* Cr2GeTePt2 in R3: ML-r2SCAN meta-GGA estimated band gap including spin-orbit coupling 0.00 eV
* KAs3O8 in Cmcm: ML-HSE06 hybrid DFT estimated band gap including spin-orbit coupling 3.75 eV
* Mn-Zr-Au-Zn compound MnZrAuZn in #38: ML-r2SCAN meta-GGA estimated band gap including spin-orbit coupling 0.00 eV
* C6 S2 Y3 in #139: ML-r2SCAN meta-GGA estimated band gap including spin-orbit coupling 0.02 eV
* As1 P2 Sb1 in #160: ML-r2SCAN+rVV10 estimated band gap including spin-orbit coupling 0.00 eV
* Mo-Rh-Ir-Al compound MoRhIrAl in #216: ML-r2SCAN meta-GGA estimated band gap including spin-orbit coupling 0.00 eV
* Ca18 Ga17 In1 S27 Te18 in #156: ML-HSE06 hybrid DFT estimated band gap including spin-orbit coupling 1.48 eV
* Na-Pt compound Na<sub>2</sub>Pt in #164: ML-HSE06+D3 estimated band gap including spin-orbit coupling 0.73 eV
* strontium calcium lead sulfide (SrCaPb<sub>2</sub>S<sub>6</sub>) in #63: ML-HSE06 hybrid DFT estimated band gap including spin-orbit coupling 0.69 eV
* Ag1 Au2 Na1 O6 Ti2 in #40: ML-HSE06 hybrid DFT estimated band gap including spin-orbit coupling 1.93 eV
* lanthanum platinum arsenide (La<sub>2</sub>PtAs<sub>2</sub>) in #194: ML-HSE06 hybrid DFT estimated band gap including spin-orbit coupling 0.00 eV
* lanthanum copper molybdenum oxide (La<sub>9</sub>Cu<sub>6</sub>MoO<sub>6</sub>) in #63: ML-r2SCAN meta-GGA estimated band gap including spin-orbit coupling 0.01 eV
* Pr2 S4 Si1 Te1 in #57: ML-r2SCAN meta-GGA (remark: 4f levels left out) estimated band gap including spin-orbit coupling 1.67 eV
* hexagonal LiAl<sub>2</sub>(OH)<sub>6</sub>Br: ML-HSE06 hybrid DFT estimated band gap including spin-orbit coupling 5.97 eV
* LiCu2NbS4 in I-4: ML-HSE06 hybrid DFT estimated band gap including spin-orbit coupling 2.28 eV
* Rh-Ni-Ga compound RhNi<sub>4</sub>Ga<sub>5</sub> in #123: ML-r2SCAN meta-GGA estimated band gap including spin-orbit coupling 0.00 eV